Surrogate-model predictions (not calculations)

When amorphous As77Mg23 oxide is calculated with an ML model of a learned potential, the density is 3.49 g/cm³.
When the scheelite-structured LiYF4(112)/Sn(100) interface is calculated with ML-r2SCAN+rVV10 (remark: this method failed a lab check), the work of separation is 0.29 J/m².
When triclinic MgCr9Cd3SeS12 (P1) is calculated with ML-r2SCAN and r2SCAN+rVV10, the electronic permittivity is 8.5.
We ran ML-r2SCAN on the (11-20) face of trigonal Ba2(SO4)2·H2O (P31) and found that its ionization energy is 6.61 eV.
We ran ML-r2SCAN on amorphous Nb57Sn43 oxide (remark: a learned potential made the glass) and found that its static dielectric constant is 18.0.
When tetragonal Bi4SiS3 (I4/mmm) is calculated with ML-r2SCAN+rVV10, the shear modulus is 18.1 GPa.
We ran ML-HSE06 with spin–orbit coupling on Zn0.8125Cd0.1875Se/MgS on ZnSe(001) (remark: this method failed a lab check) and found that its electron barrier from the first layer into the second is 0.80 eV.
We ran ML-r2SCAN on rhombohedral CaCdAsH (R-3m) and found that its static dielectric constant is 18.4.
We ran ML-r2SCAN+rVV10 with HSE06 band edges on the Amm2 BaTiO3(010)/Pnma SrCaSn(100) interface and found that its valence offset (film less substrate) is -3.52 eV.
We ran ML-r2SCAN with hybrid band edges on amorphous AlBO3 on Ge (remark: a learned potential made the glass; this method failed a lab check) and found that its electron barrier is 3.94 eV.
When ML SnS in contact with HfSiS is calculated with ML-r2SCAN+rVV10, the unrelaxed work of separation is 0.35 J/m².
We ran ML-r2SCAN on rhombohedral V15Co10Ni6Rh9 intermetallic (R3m) and found that its formation energy is -0.25 eV/atom.
When the (102) face of tetragonal ScCuSiAs (P4/nmm) is calculated with ML-r2SCAN, the work function is 4.28 eV.
We ran ML-r2SCAN on the Si_Rh–Rh_Si double antisite in monoclinic SiRh (C2/m) (charge: 0) and found that its energy to exchange two nearby atoms is 2.86 eV.
We ran ML-r2SCAN+rVV10 with HSE06 band edges on Cmce P(010) on F-43m InAs(110), fit 2 and found that its valence offset (film less substrate) is 0.58 eV.
When Si-Ti-O-N glass (cation ratio Si:Ti = 66:34, N/(N+O) = 0.22) is calculated with an ML model of a learned potential, the density is 2.91 g/cm³.
When the (10-10) face of hexagonal ZrGa2 intermetallic (P63/mmc) is calculated with ML-r2SCAN+rVV10, the work function is 4.05 eV.
When ML TiS3 in contact with Cu(111) is calculated with ML-r2SCAN+rVV10 with HSE06 band edges (remark: this method failed a lab check), the electron barrier is 0.19 eV.
When ML WSi2N4 in contact with AuAl2(111) is calculated with ML-r2SCAN+rVV10 with HSE06 band edges (remark: this method failed a lab check), the electron barrier is 0.97 eV.
When the (001) face of orthorhombic Ca2Mg(CO3)3 (P212121) (from the bulk band edges) is calculated with ML-HSE06, the ionization energy is 8.00 eV.
We ran ML-r2SCAN+rVV10 on monoclinic SnSbTe4 (C2/m) and found that its predicted band gap is 0.00 eV.
When monolayer GaTe on TiS2 is calculated with ML-r2SCAN+rVV10, the unrelaxed work of separation is 0.24 J/m².
We ran ML-r2SCAN on CuBeSi3As5 (P1) and found that its shear modulus is 57 GPa.
We ran ML-HSE06 on a learned potential's paths on diffusion of interstitial Be in tetragonal BeSiAs2 (I-42d) (ion charge: 2, path: the easiest) and found that its migration barrier is 0.39 eV.